At the ML-DFT (r2SCAN) level, rhombohedral Ga$_2$PtAl$_3$ (R-3m) shows a resistivity times mean free path along worst axis of 16 ×10⁻¹⁶ Ω m².

According to ML-DFT (r2SCAN), monoclinic AlFe$_4$Ni$_3$Pd$_{56}$ (Pm) has a resistivity times mean free path along worst axis of 16 ×10⁻¹⁶ Ω m².

According to ML-DFT (r2SCAN), Ni8PdPt6 (C2/m) has a resistivity times mean free path along worst axis of 11 ×10⁻¹⁶ Ω m².

At the ML-r2SCAN+rVV10 level, Cu2MgNiSe4 (I-42m) shows a resistivity times mean free path along worst axis of 33 ×10⁻¹⁶ Ω m².